Approximate values: calculated results with some random noise added.

The approximate PBE0 result for the acceptor ionization energy (0/−1) of the Fᵢ–Fᵢ complex in bixbyite In₂O₃ (No. 206) (remark: F_i–F_i(0) can rearrange into a lower defect; F_i–F_i can rearrange into a lower defect) is 1.73 eV.
The approximate HSE06 prediction for the charge-state transition level (0/−2) referenced to the VBM of Ca on Y's site next to Ca on Y's site in cubic Y2O3 (Ia-3) is about 1.56 eV.
Within approximate r2SCAN, the charge-state transition level (+4/+3) referenced to the VBM for the V(O)–V(O) complex in cubic Y₂O₃ (No. 206) comes to about 1.67 eV.
The approximate r2SCAN data give the charge-state transition level (+3/+1) referenced to the VBM for N on O's site next to Y on Zr's site in monoclinic ZrO2 (P21/c) as about 0.89 eV.
The charge-state transition level (+2/+1) referenced to the VBM obtained with approximate PBE0 for Cl on O's site next to interstitial O in alpha-Al2O3 (R-3c) is 1.53 eV.
Within approximate r2SCAN, the charge-state transition level (+1/−1) referenced to the VBM for the Cl(O)–Si(Zr) complex in monoclinic ZrO₂ (No. 14) comes to about 4.1 eV.
For the Mg(Si)–P(Si) complex in α-quartz SiO₂ (No. 154), approximate HSE06 gives the acceptor ionization energy (0/−1) as 2.43 eV.
As for La on Zr's site next to interstitial H in ZrSiO4 (I41/amd), the charge-state transition level (0/−2) referenced to the VBM with approximate r2SCAN comes out at about 4.35 eV.
Evaluating the charge-state transition level (+1/0) referenced to the VBM for the Sn(Ga)–Zn(Ga) complex in beta-Ga₂O₃ (No. 12) with approximate PBE0 gives about 0.80 eV.
Checked the approximate HSE06 charge-state transition level (+1/0) referenced to the VBM for the Hf(Al)–V(Al) complex in sapphire (Al₂O₃) and got 1.06 eV.
The predicted charge-state transition level (0/−2) referenced to the VBM for the F(O)–Ga(Hf) complex in HfZrO₄ (No. 7, ordered alloy) (remark: the host may rearrange around F_O–Ga_Hf(-2)), using approximate PBE0, is about 5.50 eV.
Density functional theory with approximate HSE06 puts the charge-state transition level (−2/−3) referenced to the VBM for the Na(Ca)–V(Ca) complex in cubic CaF₂ (remark: Na_Ca–v_Ca(-3) may not be converged) at 2.8 eV.
Result for the Si(C)–V(C) complex in cubic diamond (C), approximate r2SCAN level, charge-state transition level (−1/−2) referenced to the VBM: about 1.8 eV.
Approximate HSE06 | the N(C) defect in diamond (C) | charge-state transition level (+1/0) referenced to the VBM | 3.5 eV
Entry for the N(O)–V(Al) complex in rhombohedral perovskite LaAlO₃ (remark: N_O–v_Al(+5) may not be converged; the host may rearrange around N_O–v_Al(+4)): approximate HSE06 charge-state transition level (+5/+4) referenced to the VBM = 0.38 eV.
